Ta4C3Sb2 [No. 164]
functional: ML-r²SCAN
predicted band gap: 0.00 eV